Machine-learning estimates, not calculations

film of P63/mmc Ta2AlC(0001) on Fm-3m YH2(111) | estimated r2SCAN+rVV10 | work of interfacial separation: 2.6 J m-2
film of Cmcm CaTi2O4(021) on C2/c MgGeO3(110) | estimated r2SCAN+rVV10 (remark: this method failed a lab check: work of separation) | work of interfacial separation: 2 J m-2
Na(110) on CaTiO3(100) (orthorhombic perovskite structure) | estimated r2SCAN+rVV10 (remark: this method failed a lab check: a work of adhesion's change between two substrates) | work of separation (WoS): 0.8 J m-2
Im-3m Fe(110) on Pnma Cr3C(011) | estimated r2SCAN+rVV10 | work of interfacial separation: 5.3 J m-2
Be(0001) on a TiO2-ended cubic perovskite-structured BaTiO3(001) substrate | estimated r2SCAN+rVV10 (remark: this method failed a lab check: a work of adhesion's change between two substrates) | work of separation (WoS): 1.3 J m-2
film of P4/mmm FePt(100) on Fm-3m ZrO2(111) | estimated r2SCAN+rVV10 (remark: this method failed a lab check: work of separation) | work of interfacial separation: 1.4 J m-2
film of P4/nmm SnO(001) on Pa-3 SrN2O6(100) | estimated r2SCAN+rVV10 | work of interfacial separation: 0.2 J m-2
film of P-3m1 Ba3MgNb2O9(10-12) on P-4m2 InGaP2(100) [zincblende (110)] | estimated r2SCAN+rVV10 | work of interfacial separation: 0.8 J m-2
film of Fm-3m TbTe(100) on P-3m1 MgBe2N2(10-11) | estimated r2SCAN+rVV10 (remark: this method failed a lab check: work of separation) | work of interfacial separation: 0.4 J m-2
film of P63/mmc RhTe(10-11) on Pnma GeSe(100) | estimated r2SCAN+rVV10 (remark: this method failed a lab check: work of separation) | work of interfacial separation: 1.3 J m-2
film of P-3m1 MgO2H2(0001) on R-3 La4Ti3O12(0001) | estimated r2SCAN+rVV10 | work of interfacial separation: 1.2 J m-2
Os(0001) on a rhombohedral trifluoride-structured AlF3(10−10) substrate | estimated r2SCAN+rVV10 (remark: this method failed a lab check: a work of adhesion's change between two substrates) | work of separation (WoS): 0.3 J m-2
film of Cmc21 WP2(010) on P63/mmc Re(10-10) | estimated r2SCAN+rVV10 | work of interfacial separation: 3.3 J m-2
film of Fm-3m PtSn2(111) on Cmcm HfTe5(010) | estimated r2SCAN+rVV10 | work of interfacial separation: 0.3 J m-2
film of Pm-3m BaSnO3(110) on C2/m MgMoO4(110) | estimated r2SCAN+rVV10 | work of interfacial separation: 1 J m-2
Cu(111) on a rock salt-structured SrO(110) substrate | estimated r2SCAN+rVV10 (remark: this method failed a lab check: a work of adhesion's change between two substrates) | work of separation (WoS): 1.3 J m-2
Pm-3n Nb3Sn(100) on P42/n Zr3Si(100) | estimated r2SCAN+rVV10 | work of interfacial separation: 4.1 J m-2
film of P63/mmc Ti3Al(0001) on Fm-3m PrH2(110) | estimated r2SCAN+rVV10 | work of interfacial separation: 2.1 J m-2
film of I4/mmm OsAl2(101) on R-3m KLaTe2(01-12) | estimated r2SCAN+rVV10 | work of interfacial separation: 1 J m-2
film of Pm-3m NdHg(111) on Fm-3m CoSi2(110) | estimated r2SCAN+rVV10 | work of interfacial separation: 2.7 J m-2
Fddd TiSi2(111) on P6/mmm NbAu2(11-20) | estimated r2SCAN+rVV10 | work of interfacial separation: 3 J m-2
Cmcm YGe(010) on Fm-3m Yb(100) | estimated r2SCAN+rVV10 | work of interfacial separation: 1.8 J m-2
film of P213 PdGa(111) on Pnma PdGe(011) | estimated r2SCAN+rVV10 | work of interfacial separation: 2.6 J m-2
film of P63/mmc Cr2AlC(10-10) on I-42m Cu2ZnGeSe4(101) | estimated r2SCAN+rVV10 (remark: this method failed a lab check: work of separation) | work of interfacial separation: 1.5 J m-2
film of Fm-3m HfB12(100) on P63/mmc Ru(10-10) | estimated r2SCAN+rVV10 | work of interfacial separation: 5 J m-2
film of Pm-3m Sr3BiN(110) on R-3m RbTbS2(10-14) | estimated r2SCAN+rVV10 | work of interfacial separation: 0.7 J m-2
film of P-3m1 MgO2H2(0001) on P42/mnm ZnF2(101) | estimated r2SCAN+rVV10 | work of interfacial separation: 0.4 J m-2
film of P63/mmc Ti3Al(10-10) on P63/mmc SrAgP(0001) | estimated r2SCAN+rVV10 (remark: this method failed a lab check: work of separation) | work of interfacial separation: 2.4 J m-2
film of Pmn21 Te2SO7(110) on P42/mnm GeO2(100) | estimated r2SCAN+rVV10 | work of interfacial separation: 0.5 J m-2
CuAu(101) on a CuAl2-structured Ni2B(101) substrate | estimated r2SCAN+rVV10 (remark: this method has passed no lab check, and failed one on pairs that react) | work of separation (WoS): 3.3 J m-2
film of F-43m LuNiSb(110) on Fm-3m NaI(100) | estimated r2SCAN+rVV10 | work of interfacial separation: 0.5 J m-2
Cmcm TiSi2(021) on P63/mmc Ti(10-10) | estimated r2SCAN+rVV10 | work of interfacial separation: 4.1 J m-2